amorphous Hf<sub>0.45</sub>Ge<sub>0.36</sub>Sc<sub>0.19</sub>O<sub>1.9</sub>
functional: ML-r2SCAN+rVV10
remark: a learned potential made the glass
density: 6.61 g/cm³

Al<sub>6</sub>Ba<sub>4</sub>O<sub>13</sub> (C2, No. 5)
functional: an ML model of an optimally tuned hybrid with spin-orbit coupling
predicted bandgap: 6.44 eV

CsIrN<sub>12</sub> (Cmc2<sub>1</sub>, No. 36)
functional: ML-r²SCAN
m<sub>e</sub>*: 4.6 m_e

(110) Fe<sub>4</sub>MoRh surface (F-43m, No. 216)
functional: ML-r²SCAN
surface energy per unit area: 2.54 J m⁻²